Surrogate-model predictions

- R3̄m NaHF₂ (011̄2)/P2₁/c HfO₂ (101̄) interface: ML-r2SCAN+rVV10 work of separation 1.19 J/m²
- Sb (0001)/tungsten carbide-type MoC (101̄0): ML-r2SCAN+rVV10 (remark: this method has passed no lab check, and failed one on pairs that react) work of separation 0.99 J/m²
- Fm3̄m Ir₂P (100)/Imma Zn₂SnO₄ (010) [spinel (110)] interface: ML-r2SCAN+rVV10 (remark: this method failed a lab check: work of separation) work of separation 2.76 J/m²
- P6₃/mmc Ru (101̄0)/Cmmm Ta₅B₆ (010) interface: ML-r2SCAN+rVV10 work of separation 6.47 J/m²